Approximate values: calculated results with some random noise added.

The entry for a substitutional aluminum impurity next to a substitutional aluminum impurity in c-Si records the approximate HSE06 binding energy of the complex (> 0 is attractive) for neutral pair from neutral constituents as about 0.77 eV.
Applied to Li_i at the Si0.5Ge0.5/Ge(001) heterointerface (1.55×10¹⁴ per cm²) (remark: the alloy is an ordered stand-in), approximate HSE06 gives the dopant segregation energy (interface minus Ge bulk) as about -0.1 eV.
What does approximate r²SCAN give for the energy required to form a vacancy of migration of the Co_Au–V_Au pair in fcc Au (Fm-3m)? about 0.88 eV.
Note that the approximate HSE06 dopant segregation energy (interface minus Ge bulk) for substitutional N on the Ge site at the GaAs/Ge(001) interface (1.55×10¹⁴ per cm²) is about -0.37 eV.
Evaluating the binding energy of the complex (> 0 is attractive) for Li_Zn¹⁺ + F_i¹⁺ ⇌ (Li_Zn–F_i)²⁺ for a lithium dopant on a zinc site next to the fluorine interstitial in InGaZnO4 (P2/m, an ordered alloy) (remark: Li_Zn–F_i(+2) can rearrange into a lower defect; Li_Zn–F_i can rearrange into a lower defect; F_i(+1) can rearrange into a lower defect; F_i can rearrange into a lower defect) with approximate PBE0 gives 0.42 eV.
For reference, the approximate r²SCAN migration barrier E_m in the [0 0 1] direction for interstitial palladium diffusion in α-quartz GeO2 (P3121, q=+2) is 0.99 eV.
Based on approximate r²SCAN, the relative energy of the most stable configuration found at 4.54 Å separation (q = +2, closest pair set to zero) for a beryllium dopant on a gallium site next to a nitrogen-site vacancy in wurtzite GaN (P63mc) is estimated at about 1.0 eV.
This section concerns a film of Ga2AsP(100) [zincblende (110)] on KNO3(11-20), whose valence band offset (Ga2AsP relative to KNO3) in approximate r²SCAN+rVV10 with HSE06 band edges is about 3.5 eV.
In the approximate r²SCAN with HSE06 band edges description of a Zr5Ge3 contact on InGaP2(110) (remark: this method failed its lab check), the φ_Bn is about 0.77 eV.
Within the approximate HSE06 approximation, the binding energy of the complex (> 0 is attractive) for Fermi energy at the valence band edge for an oxygen dopant on a selenium site next to a rhenium dopant on a tungsten site in 2H-WSe2 (remark: the donor level of Re_W is probably too deep) takes the value -0.1 eV.
With the approximate r²SCAN+rVV10 with HSE06 band edges functional, the φ_Bp for Fm-3m LaTe(100) on Fm-3m GeTe(100) (remark: this method failed a lab check: a barrier's change between two metals on one substrate) works out to about 0.80 eV.
The approximate r²SCAN dopant–vacancy binding energy (positive for a bound pair) for migration of the Zn_Ni–V_Ni pair in fcc Ni (Fm-3m) is about 0.07 eV.
With approximate r²SCAN+rVV10, the interfacial work of separation for an Au(001) coating on W-ended W2B(001) (CuAl2 structure) is 3.56 J/m².
